Estimates from a network trained on simulations for possibly hypothetical materials

[ML-r²SCAN with HSE06 band edges] Mn3CrO8 (space group P-1, No. 2), Mn_i (remark: further charges may be stable): (+/0) defect level above the top of the valence band = 1.9 eV
[ML-HSE06] molybdic oxide (space group Pna2_1, No. 33), H_O (remark: further charges may be stable): (+/0) defect level above the top of the valence band = 2.8 eV